Estimates, from a fitted model

The ML-estimated static dielectric constant of SrSe0.9S0.1, for what it's worth, is 10.2.
The ML-estimated static dielectric constant of Ag3Se0.99S0.01NO3, for what it's worth, is 7.7.
The ML-estimated static dielectric constant of Ba2Er0.3Yb0.7NbCe0.018O6.04, for what it's worth, is 40.6.
The ML-estimated static dielectric constant of AgTa0.54Nb0.46O3, for what it's worth, is 444.
The ML-estimated static dielectric constant of Dy2HgSe4, for what it's worth, is 10.1.